Estimates for ideal, clean interfaces

ML-predicted r2SCAN+rVV10 run on orthorhombic Bi2GeO5(110) with a rhombohedral perovskite LaCuO3(01-12) overlayer (remark: this method failed a lab check: work of separation) finished: work of separation = 1.1 J/m²
ML-predicted r2SCAN+rVV10 run on columbite-type CaNb2O6(010) with an orthorhombic FeP2(010) overlayer finished: work of separation = 1 J/m²
ML-predicted r2SCAN+rVV10 run on hexagonal PrBr3(11-20) with a tetragonal Bi2O2Se(101) overlayer finished: work of separation = 0.22 J/m²
ML-predicted r2SCAN+rVV10 run on Sn(100)/HfSi(111) (remark: this method has passed no lab check, and failed one on pairs that react) finished: work of separation = 1.62 J/m²
ML-predicted r2SCAN+rVV10 run on rhombohedral SmSI(0001) with an orthorhombic RuP2(010) overlayer finished: work of separation = 0.25 J/m²
ML-predicted r2SCAN+rVV10 run on cubic TaN(100) with a cubic HoTl(110) overlayer finished: work of separation = 2.06 J/m²
ML-predicted r2SCAN+rVV10 run on hexagonal Pt2B(0001) with a cubic Fe(110) overlayer finished: work of separation = 4.12 J/m²
ML-predicted r2SCAN+rVV10 run on tetragonal NiSi3P4(101) with a hexagonal GaN(11-20) overlayer finished: work of separation = 1.59 J/m²
ML-predicted r2SCAN+rVV10 run on Pt3Sn(111)/rutile-type SiO2(100) (remark: this method failed a lab check: a work of adhesion's change between two substrates) finished: work of separation = 0.43 J/m²
ML-predicted r2SCAN+rVV10 run on hexagonal TiSe(10-10) with an AlB2-type ThNi2(0001) overlayer finished: work of separation = 2.58 J/m²
ML-predicted r2SCAN+rVV10 run on tetragonal Ba2ZrO4(001) with an orthorhombic V3B4(112) overlayer (remark: this method failed a lab check: work of separation) finished: work of separation = 1.04 J/m²
ML-predicted r2SCAN+rVV10 run on orthorhombic Ag3PSe4(010) with a delafossite PtCoO2(01-12) overlayer (remark: this method failed a lab check: work of separation) finished: work of separation = 0.91 J/m²
ML-predicted r2SCAN+rVV10 run on Pm-3n Nb3Pt(110) on R3m GeTe(11-20) (remark: this method failed a lab check: work of separation) finished: work of separation = 3.2 J/m²
ML-predicted r2SCAN+rVV10 run on hexagonal Mg(0001) with a cubic ScS(100) overlayer finished: work of separation = 0.85 J/m²
ML-predicted r2SCAN+rVV10 run on tetragonal AlGaAs2(100) [zincblende (110)] with a hexagonal PdTe(10-10) overlayer (remark: this method failed a lab check: work of separation) finished: work of separation = 1.03 J/m²
ML-predicted r2SCAN+rVV10 run on Fm-3m La(110) on Pm-3m BaNbO3(100) finished: work of separation = 2.65 J/m²